Machine-learning estimates, not calculations

Crystal; Theory; Remark; Result
hexagonal BeO(10-10) on rhombohedral RbSmSe₂(0001); ML-predicted r2SCAN+rVV10; -; work of separation per unit area 0.24 J/m²
D022 NbGa₃(101) on trigonal SrSb₂O₆(10-11); ML-predicted r2SCAN+rVV10; this method failed a lab check: work of separation; work of separation per unit area 2.17 J/m²
P63/mmc NbSe2(0001) on I-42d CuAlTe2(103); ML-predicted r2SCAN+rVV10; this method failed a lab check: work of separation; work of separation per unit area 0.3 J/m²
P63/mmc AuSn(10-11) on Pm-3m CoGa(110); ML-predicted r2SCAN+rVV10; -; work of separation per unit area 2.18 J/m²
tetragonal SrNb₄O₆(001) on orthorhombic PbZrO₃(001); ML-predicted r2SCAN+rVV10; this method failed a lab check: work of separation; work of separation per unit area 2.71 J/m²
Ca(001) on MgCO3(10−14) (calcite structure); ML-predicted r2SCAN+rVV10; this method failed a lab check: a work of adhesion's change between two substrates; interface separation energy 0.66 J/m²
P63/mmc Hf2S(10-12) on I-42m Ag2BaGeS4(001); ML-predicted r2SCAN+rVV10; this method failed a lab check: work of separation; work of separation per unit area 2.74 J/m²
cubic ScPt₃(100) on ilmenite-type CaSnO₃(10-14); ML-predicted r2SCAN+rVV10; this method failed a lab check: work of separation; work of separation per unit area 2.17 J/m²
fcc Co(100) on fcc Pt(100); ML-predicted r2SCAN+rVV10; -; work of separation per unit area 5 J/m²
Be(0001)/N-terminated Ta₂N(0001); ML-predicted r2SCAN+rVV10; this method has passed no lab check, and failed one on pairs that react; interface separation energy 2.76 J/m²
tetragonal TiGa₃(112) on cubic SrO(100); ML-predicted r2SCAN+rVV10; this method failed a lab check: work of separation; work of separation per unit area 1.22 J/m²
cubic LaCd(111) on hexagonal NbN(10-10); ML-predicted r2SCAN+rVV10; -; work of separation per unit area 2.13 J/m²